At the ML-r2SCAN+rVV10 with HSE06 band edges level, a Ca₃SiO(110)/CdTe(110) stack shows a valence band lineup (film measured from the substrate) of 1.48 eV.
According to ML-r2SCAN+rVV10 with HSE06 band edges, a Ba₂ZrS₄(001)/monoclinic BiVO₄(111̄) stack has a valence band lineup (film measured from the substrate) of 1.05 eV.
According to ML-r2SCAN+rVV10 with HSE06 band edges, a FeP₂(010)/CsHgF₃(100) stack has a valence band lineup (film measured from the substrate) of 0.85 eV.
According to ML-r2SCAN+rVV10 with HSE06 band edges, I-42d MgGeAs2(110) on F-43m CdTe(100) has a valence band lineup (film measured from the substrate) of 0.01 eV.
At the ML-r2SCAN+rVV10 with HSE06 band edges level, Pnnm OsP2(010) on P3221 SiO2(10-11), fit 2 shows a valence band lineup (film measured from the substrate) of 3.16 eV.
According to ML-r2SCAN+rVV10 with HSE06 band edges, Fm-3m NaCl(100) on I41/amd SrCu2O2(100) has a valence band lineup (film measured from the substrate) of -2.90 eV.
At the ML-r2SCAN+rVV10 with HSE06 band edges level, an InGaAs₂(001) [zincblende (100)]/BaSnO₃(100) stack, coincidence cell 3 shows a valence band lineup (film measured from the substrate) of 2.32 eV.
According to ML-r2SCAN+rVV10 with HSE06 band edges, a Ca₂Ga₂O₅(010)/SrTiO₃(110) stack has a valence band lineup (film measured from the substrate) of 0.19 eV.